Values estimated by a neural network for materials that may not exist:

With ML-r2SCAN+rVV10, we obtain for C15H19CoO (space group P-1) a m_e* of 11.7 m₀.
With ML-r2SCAN+U, we obtain for Lu(IO3)3 (space group P21/c) a m_e* of 2.32 m₀.
With ML-r2SCAN, we obtain for CeCdZr3N6 (space group Cmc21) a m_e* of 7.4 m₀.
Calculations on Ca3(AlO3)2 (space group Pnnm) with ML-r2SCAN+U yield a m_e* of 0.52 m₀.
Calculations on triclinic K2Mo4O13 with ML-r2SCAN yield a m_e* of 11.3 m₀.
Calculations on C6H7BrN2O3Ti (space group P21/c) with ML-r2SCAN+rVV10 yield a m_e* of 8.9 m₀.
Calculations on C9H9F3 (space group P-1) with ML-r2SCAN+rVV10 yield a m_e* of 3.3 m₀.
With ML-r2SCAN, we obtain for AgSb(VO4)2 (space group P-3) a m_e* of 2.51 m₀.